Machine-learning estimates, not calculations

| crystal | case | theory | remark | ε(3−/2−) − E_v [eV] |
|---|---|---|---|---|
| baddeleyite-type hafnium dioxide | V_O–Na_Hf | ML-predicted HSE06 hybrid DFT | shallow levels aren't counted | 5.22 |